These calculated values have been blurred a little, so none is exact.

Next is a tungsten–nitrogen defect pair (W_Hf–N_O) in HZO (#7, atomically ordered alloy) (remark: a level of N_O–W_Hf may be missing), where approximate hybrid DFT (HSE06) puts the metastable (2-/3-) triple acceptor level below the conduction band at 0.50 eV.
Evaluating the pairing energy (positive = bound) for (N_O-Si_Al)⁰ formed from N_O⁻ + Si_Al⁺ for N on O's site next to Si on Al's site in θ-Al2O3 (C2/m) with approximate hybrid DFT (HSE06) gives about 1.44 eV.
Modelling the cubic NaCl (110)/orthorhombic HfGeTe₄ (010) interface with approximate r²SCAN+rVV10, one finds that the ideal work of separation is about 0.48 J/m2.
For a system consisting of the S dopant occupying void site 1, surrounded by 4 Ti, 2 Ge and 1 Si atoms, in the film of amorphous-Ti₀.₆₂(Si,Ge)0.38-on-Si₀.₅Ge₀.₅ contact sample 4, the approximate r²SCAN (Ansatz, on VASP's structure, k points: 4) electron barrier height shift is 0.17 eV.
Our approximate HSE06 + SOC estimate of the VBM of In₀.₄₃₇₅Ga₀.₅₆₂₅As₀.₃₁₂₅P₀.₆₈₇₅ relative to InP for the interface of In₀.₄₃₇₅Ga₀.₅₆₂₅As₀.₃₁₂₅P₀.₆₈₇₅ with InP, strained to InP (001) is about 0.23 eV.
Within the approximate DFT (r2SCAN) approximation, the most negative segregation energy for the Ir(Ba) alloy at 750 K takes the value -3.7 eV.
If approximate PBE0 is used for a scandium–oxygen divacancy (Vac_Sc–Vac_O) in cubic scandium oxide (#206), the resulting (2-/3-) triple acceptor level above the valence band is 5.42 eV.
In approximate DFT (r2SCAN), the grain boundary segregation free energy associated with the Mo(Os) alloy at 400 K is about -0.8 eV.
In the approximate DFT (r2SCAN) description of Na migration by the interstitial mechanism in CdTe (F-43m, zinc-blende, charge +1), the migration barrier for 3D diffusion is about 0.43 eV.
Within the approximate r²SCAN (VASP, relaxed) approximation, the electron barrier height shift for S for Ge in plane 1 (site 3, with 3 Ti, 2 Ge and 1 Si as neighbours) at a contact of amorphous Ti0.50(Si,Ge)0.50 on Si0.5Ge0.5, sample 2 takes the value about 0.20 eV.
If you need the migration barrier for 3D diffusion for Cl migration by the interstitial mechanism in GaN (P63mc, wurtzite, charge +1), approximate DFT (r2SCAN) gives about 1.10 eV.
Using approximate DFT (r2SCAN), we find that the upper-bound estimate of the three-dimensional migration energy barrier for interstitial silver diffusion in corundum alumina (singly positive) is 2.2 eV.
The approximate r²SCAN+rVV10 with HSE06 band edges data give the CBM of CaTe relative to Sc₂S₃ for orthorhombic Sc₂S₃ (111) covered by cubic CaTe (100) as about 1.83 eV.
Within approximate DFT (r2SCAN), the E_form(vacancy) for tantalum-vacancy-assisted migration of tantalum-site nickel in bcc tantalum comes to about 3.31 eV.
The approximate r²SCAN+rVV10 with HSE06 band edges functional places the VBM of PbI₂ relative to WTe₂ for a bilayer with WTe₂ on top of PbI₂ (remark: this method failed a lab check: barrier for holes) at -2.5 eV.
Based on approximate DFT (r2SCAN), the shift in band alignment of In₀.₅Al₀.₅P with respect to In₀.₅Ga₀.₅P for B substituting for Al, Ga or In at the In₀.₅Al₀.₅P/In₀.₅Ga₀.₅P(001) interface (1.55×10¹⁴/cm²) is estimated at 0.00 eV.
